ML-r2SCAN+U+rVV10 gives Re2VCl8 (space group C2/m, no. 12) a hole density-of-states effective mass of 6.6 m_e.

ML-r²SCAN predicts that copper manganese tin sulfide (Cu2MnSnS4) (space group I-42m, no. 121) has a hole density-of-states effective mass of 2.08 m_e.

ML-r²SCAN predicts that Rb2ReS2NO4F8 (space group C2/m, no. 12) has a hole density-of-states effective mass of 18.1 m_e.

ML-HSE06 + SOC predicts that SrLa8Th10Bi4Te (space group Cm, no. 8) has a hole density-of-states effective mass of 2.04 m_e.

ML-r²SCAN predicts that Bi4TeSe2S3 (space group P3m1) has a hole density-of-states effective mass of 1.46 m_e.

ML-r2SCAN+rVV10 predicts that KTlHgAuBr6 (space group P-1, no. 2) has a hole density-of-states effective mass of 4.1 m_e.

ML-r2SCAN+rVV10 gives In3SbF6 (space group I4/m) a hole density-of-states effective mass of 3.34 m_e.

ML-r2SCAN+rVV10 predicts that KBaSb (space group P4/nmm) has a hole density-of-states effective mass of 2.56 m_e.

ML-r2SCAN+rVV10 predicts that K2ZnCdP2 (space group Ibam, no. 72) has a hole density-of-states effective mass of 1.92 m_e.

ML-r2SCAN+rVV10 gives K4MgZn3Rh4Cl6F18 (space group P-31c) a hole density-of-states effective mass of 14.5 m_e.

ML-r2SCAN+rVV10 gives C9H12As2O3S (space group P-1, no. 2) a hole density-of-states effective mass of 7.7 m_e.

ML-r2SCAN+rVV10 gives C18H15FN4Mo2 (space group P-1, no. 2) a hole density-of-states effective mass of 9.1 m_e.

ML-r2SCAN+rVV10 gives SbCS4 (space group C2221, no. 20) a hole density-of-states effective mass of 3.39 m_e.

ML-r²SCAN predicts that PbZn2F6 (space group P-31m, no. 162) has a hole density-of-states effective mass of 1.99 m_e.

ML-r2SCAN+rVV10 predicts that C14H13AgF6I5Nb (space group P-1) has a hole density-of-states effective mass of 5.2 m_e.

ML-r2SCAN+rVV10 gives sodium tantalum chloride (NaTaCl6) (space group P21/c, no. 14) a hole density-of-states effective mass of 10.4 m_e.